Crystal & Theory & Remark & Contact angle [degrees] \\
\hline
Ag(111) on W-ended W2B(001) (CuAl2 structure) & ML-r2SCAN+rVV10 & this method failed a lab check & 0 \\
Cu$_{3}$Au(111) coating on Sr-terminated SrHfO$_{3}$(101) & ML-r2SCAN+rVV10 & this method failed a lab check & 113 \\